# Learned estimates of DFT results

Ag2PtMg (Pmm2), (100) surface by ML-r²SCAN → electron work function 4.30 eV
Y₃AgSn₃ (Imm2) by ML-r²SCAN → intrinsic resistivity at 300 K 64 μΩ cm
Ta(110) on W-ended WC(0001) (tungsten carbide structure) by ML-r²SCAN+rVV10 (remark: this method failed a lab check) → interfacial cleavage energy 5.60 J m⁻²
amorphous La55Al29Y16 oxide by ML-r²SCAN+rVV10 (remark: a learned potential made the glass) → elastic modulus 90 GPa
ScIrIn(101̄0) surface (P6̄2m) by ML-r²SCAN → electron work function 3.86 eV
TiNb4Rh5 (P4/mmm) by ML-r²SCAN → shear modulus of elasticity 79 GPa
Ti₃Rh₄Ga₂(0001) surface (P3̄m1) by an ML model of the study of adsorption in HSE06+D4 (starting from r²SCAN's structures) → chlorine adsorption energy E_ads at the HSE06-D4 level -1.53 eV
amorphous Co61Zn39 oxide by ML-r²SCAN+rVV10 (remark: a learned potential made the glass) → elastic modulus 96 GPa
amorphous Al81La19 oxynitride with 38% N by ML-r²SCAN with HSE06's shift (remark: a learned potential made the glass; this method failed a lab check) → predicted Tauc gap 4.40 eV
calcium selenide (100) on erbium(101̄1), lattice match 4 by ML-r²SCAN+rVV10 (remark: this method failed a lab check) → work of separation (WoS) 1.20 J m⁻²
Ca₆Ga₅Al (Cmmm) by ML-r²SCAN → free-carrier plasma frequency 5.86 eV
Zn₂Si₂As₃P (C2), substitutional aluminum impurity at the silicon site by ML-DD-RSH-CAM (remark: further charges may be stable) → (+/0) defect level above the top of the valence band 0.01 eV